Machine-learning estimates, not calculations

At the ML-predicted r2SCAN+rVV10 level, tetragonal tin(110) on a face-centered cubic palladium(100) substrate shows a work of separation of 3.41 J/m².